1. Sn₃Ca₂O₈ (R3̄m), neutral calcium vacancy defect, in the calcium-rich limit: ML-r2SCAN formation enthalpy 11.37 eV
2. DySbSe₃ (101̄) (P2₁/m): ML-r2SCAN+D4 (remark: 4f levels left out) IP 5.37 eV
3. Al₃Ni₂Ca₃As₁₄ (R3̄m): ML-HSE06 estimated VBM–CBM gap 0.00 eV
4. GaP₀.₅₆₂₅As₀.₄₃₇₅/In₀.₁₂₅Al₀.₁₈₇₅Ga₀.₆₈₇₅As heterostructure, coherently strained to (001)-oriented GaAs: ML-HSE06+SOC (remark: this method failed a lab check) CBO (In₀.₁₂₅Al₀.₁₈₇₅Ga₀.₆₈₇₅As relative to GaAs₀.₄₃₇₅P₀.₅₆₂₅) -0.22 eV
5. Fe₂MgB₂ (I4/mmm): ML-r2SCAN ħω_p 3.19 eV
6. K2U7O22 (Pbam), interstitial U: ML-r2SCAN with HSE06 band edges (remark: further charges may be stable) donor level (+/0) above E_v 3.04 eV
7. Al₀.₂₅In₀.₇₅As/Ga₀.₂₅Al₀.₇₅Sb heterostructure, coherently strained to (001)-oriented InAs: ML-HSE06+SOC (remark: this method failed a lab check) VBO (In₀.₇₅Al₀.₂₅As relative to Al₀.₇₅Ga₀.₂₅Sb) -0.40 eV
8. amorphous Zr52Ti34Al14 oxide: ML-r2SCAN+rVV10 (remark: a learned potential made the glass) elastic modulus 136 GPa